Machine-learning estimates, not calculations

L10 MnPt(001)/cubic Ca(111) stack by ML-predicted r²SCAN+rVV10 => separation work 2.8 J/m2